# A fitted model's guesses for known or invented materials (not first-principles results)

ML-r²SCAN with hybrid band edges run on amorphous GaErO3 on monolayer MoTe2 (remark: a learned potential made the glass; this method failed a lab check; 4f levels left out) finished: band offset CBM(GaErO3) − CBM(MoTe2) = 1.39 eV
ML-r²SCAN with hybrid band edges run on GaN covered by amorphous SiS2 (remark: a learned potential made the glass; this method failed a lab check) finished: band offset CBM(SiS2) − CBM(GaN) = 2.36 eV
ML-r²SCAN with hybrid band edges run on GaN covered by amorphous B0.7Ti0.3O1.65 (remark: a learned potential made the glass; this method failed a lab check) finished: band offset CBM(B0.7Ti0.3O1.65) − CBM(GaN) = 1.90 eV
ML-r²SCAN with hybrid band edges run on 4H-SiC covered by amorphous Lu0.5Y0.5O1.09N0.27 (remark: a learned potential made the glass; this method failed a lab check) finished: band offset CBM(Lu0.5Y0.5O1.09N0.27) − CBM(4H-SiC) = -0.15 eV
ML-r²SCAN with hybrid band edges run on amorphous Al0.8Zr0.2O1.6 on monolayer MoS2 (remark: a learned potential made the glass; this method failed a lab check) finished: band offset CBM(Al0.8Zr0.2O1.6) − CBM(MoS2) = 2.30 eV
ML-r²SCAN with hybrid band edges run on GaAs covered by amorphous Ta0.6Dy0.4O2.1 (remark: a learned potential made the glass; this method failed a lab check; 4f levels left out) finished: band offset CBM(Ta0.6Dy0.4O2.1) − CBM(GaAs) = 1.58 eV
ML-r²SCAN with hybrid band edges run on Ge covered by amorphous Ti0.9P0.1O2.05 (remark: a learned potential made the glass; this method failed a lab check) finished: band offset CBM(Ti0.9P0.1O2.05) − CBM(Ge) = 1.24 eV
ML-r²SCAN with hybrid band edges run on GaP covered by amorphous ZnP0.18O0.73 (remark: a learned potential made the glass; this method failed a lab check) finished: band offset CBM(Zn1O0.73P0.18) − CBM(GaP) = -0.49 eV